Estimated by a model fitted to DFT

Ti(0001)/V-ended V₂AlC(0001) (211 MAX type) interface by estimated r2SCAN+rVV10 (remark: this method has passed no lab check, and failed one on pairs that react) => work of separation (WoS) 5 J/m2
Li(110)/Si-ended RuSi(111) (caesium chloride type) interface by estimated r2SCAN+rVV10 (remark: this method has passed no lab check, and failed one on pairs that react) => work of separation (WoS) 2.54 J/m2
film of orthorhombic BaCl₂(001) on rhombohedral ZnPtF₆(011̄2) by estimated r2SCAN+rVV10 => work of interfacial separation 0.41 J/m2
film of cubic Ir(110) on hexagonal SrPd₅(0001) by estimated r2SCAN+rVV10 => work of interfacial separation 4.36 J/m2
film of cubic ZrC(100) on cubic CuI(110) by estimated r2SCAN+rVV10 (remark: this method failed a lab check: work of separation) => work of interfacial separation 0.97 J/m2
film of hexagonal Mg(0001) on α-Co₂Si(101) by estimated r2SCAN+rVV10 => work of interfacial separation 2.86 J/m2
Ir(111)/NiSi(210) (MnP type) interface by estimated r2SCAN+rVV10 (remark: this method has passed no lab check, and failed one on pairs that react) => work of separation (WoS) 4.1 J/m2
film of delafossite PtCoO₂(0001) on B1 HoAs(100) by estimated r2SCAN+rVV10 => work of interfacial separation 3.81 J/m2
film of hexagonal Zr₅Si₃(101̄0) on cubic PrH₂(110) by estimated r2SCAN+rVV10 => work of interfacial separation 2.26 J/m2
film of rhombohedral HgIn(101̄4) on monoclinic MoTe₂(001) by estimated r2SCAN+rVV10 => work of interfacial separation 0.62 J/m2
film of cubic ScPd₃(100) on rhombohedral Zr₃O(0001) by estimated r2SCAN+rVV10 => work of interfacial separation 4.52 J/m2
film of trigonal Ta₂C(0001) on SiC(110) [F4̄3m] by estimated r2SCAN+rVV10 (remark: this method failed a lab check: work of separation) => work of interfacial separation 4.37 J/m2
film of cubic TiRu(110) on tetragonal AgInSe₂(101) by estimated r2SCAN+rVV10 (remark: this method failed a lab check: work of separation) => work of interfacial separation 2.39 J/m2
film of cubic HfRu(110) on W5Si3-type V₅Si₃(100) by estimated r2SCAN+rVV10 => work of interfacial separation 4.29 J/m2
film of tetragonal Na₂HgO₂(001) on pyrochlore La₂Sn₂O₇(100) by estimated r2SCAN+rVV10 => work of interfacial separation 0.92 J/m2
film of tetragonal Sr₂TiO₄(001) on tetragonal ZnGeAs₂(100) by estimated r2SCAN+rVV10 => work of interfacial separation 1.08 J/m2
film of tetragonal Pb₂ZrTiO₆(100) [perovskite (110)] on hexagonal WSe₂(0001) by estimated r2SCAN+rVV10 => work of interfacial separation 0.36 J/m2
film of cementite-type Cr₃C(001) on TiSi₂(001) [Cmcm] by estimated r2SCAN+rVV10 => work of interfacial separation 4.69 J/m2
film of cubic ZrN(100) on cubic LuPd(100) by estimated r2SCAN+rVV10 => work of interfacial separation 3.37 J/m2
film of hexagonal CaIn₂P₂(0001) on cubic CdS(111)A by estimated r2SCAN+rVV10 => work of interfacial separation 1.06 J/m2
film of β-Co(110) on rhombohedral Ti₈C₅(011̄2) by estimated r2SCAN+rVV10 => work of interfacial separation 3.55 J/m2
film of rhombohedral MoS₂(0001) on trigonal MgO₂H₂(0001) by estimated r2SCAN+rVV10 => work of interfacial separation 0.33 J/m2
Cmcm Pd3S(111) on Fm-3m NbC(100) by estimated r2SCAN+rVV10 => work of interfacial separation 2.72 J/m2
film of tetragonal WSi₂(001) on tetragonal Sr₂Nb₅O₉(001) by estimated r2SCAN+rVV10 => work of interfacial separation 1.5 J/m2